# Learned estimates of DFT results for known or invented materials

With ML-r²SCAN, we obtain for alpha-HoAlB4 an average speed of sound of 5.49 km s⁻¹.
With ML-r²SCAN, we obtain for RbFePaF3 (P3m1) a product of electrical resistivity ρ and carrier mean free path λ of 103 ×10⁻¹⁶ Ω m².